HfO2–SiO2–Lu2O3–Al2O3 glass (55.8 mol% HfO2, 27.9 mol% SiO2, 10.5 mol% Lu2O3, 5.8 mol% Al2O3) was studied in ML-r2SCAN (remark: a learned potential made the glass), where its static dielectric constant equals 12.6.
the CaGe/AlGaN2(000-1) interface was studied in ML-r2SCAN, where its interface energy equals 1.33 J/m².
Sc6InSi2 (Immm) was studied in ML-r2SCAN, where its estimated band gap equals 0.00 eV.
the TiCu/6H-SiC(0001) interface was studied in ML-r2SCAN with HSE06 band edges (remark: this method failed a lab check), where its electron barrier equals 0.94 eV.